Surrogate-model predictions

compound & space group & case & functional & remark & result \\
\hline
monoclinic ZrO$_{2}$ & P2$_{1}$/c & Mo substituting for Zr adjacent to an O vacancy defect & ML-predicted HSE & shallow levels aren't counted & (+4/+3) charge transition level above the VBM 2.28 eV \\
sphalerite ZnTe & - & Cd substituting for Zn adjacent to a Te vacancy defect & ML-HSE & shallow levels aren't counted & (+2/0) charge transition level above the VBM 0.9 eV \\
HfSiO4 & I41/amd & Na on Hf's site next to W on Si's site & surrogate HSE & shallow levels aren't counted & (-3/-4) charge transition level above the VBM 7.11 eV \\
zircon (ZrSiO$_{4}$) & - & Al substituting for Si adjacent to C substituting for O & ML-predicted HSE & shallow levels aren't counted & (-1/-2) charge transition level above the VBM 4.23 eV \\
HfZrO4 & Pc & C on O's site next to interstitial N, an ordered alloy & ML-predicted HSE & shallow levels aren't counted & (0/-1) charge transition level above the VBM 3.56 eV \\
4H-SiC & P63mc & Cl on C's site next to interstitial K & ML-HSE & shallow levels aren't counted & (+3/+2) charge transition level above the VBM 1.48 eV \\
alpha-quartz SiO2 & P3221 & P on Si's site next to interstitial Li & ML-estimated HSE & shallow levels aren't counted & (+2/0) charge transition level above the VBM 4.31 eV \\
wurtzite AlN & P63mc & interstitial Fe next to interstitial N & ML-estimated HSE & shallow levels aren't counted & (+3/+2) charge transition level above the VBM 0.49 eV \\
A-type La$_{2}$O$_{3}$ & - & Zn substituting for La adjacent to Be in an interstitial position & surrogate HSE & shallow levels aren't counted & (+1/-1) charge transition level above the VBM 4.1 eV \\
bixbyite In$_{2}$O$_{3}$ & - & Br substituting for O adjacent to S substituting for O & estimated HSE & shallow levels aren't counted & (+5/+3) charge transition level above the VBM 0.54 eV \\
monoclinic HfO$_{2}$ & - & Ca substituting for Hf adjacent to Ni in an interstitial position & ML-HSE & shallow levels aren't counted & (+2/+1) charge transition level above the VBM 0.26 eV \\
α-Al2O3 & R-3c & Y on Al's site next to interstitial Li & ML-predicted HSE & shallow levels aren't counted & (+1/-1) charge transition level above the VBM 7.27 eV \\
β-Si$_{3}$N$_{4}$ & - & Mg substituting for Si adjacent to P substituting for N & ML-estimated HSE & shallow levels aren't counted & (-1/-2) charge transition level above the VBM 2.87 eV \\
alpha-CaF$_{2}$ & - & P substituting for F adjacent to Si substituting for Ca & estimated HSE & shallow levels aren't counted & (+2/+1) charge transition level above the VBM 4.05 eV \\
bixbyite Sc$_{2}$O$_{3}$ & - & P substituting for O adjacent to S substituting for O & ML-predicted HSE & shallow levels aren't counted & (+5/+3) charge transition level above the VBM 2.08 eV \\
InGaZnO$_{4}$ & P2/m & Mg substituting for Zn adjacent to Na substituting for Ga, modeled as an ordered alloy & estimated HSE & shallow levels aren't counted & (-1/-2) charge transition level above the VBM 1.04 eV \\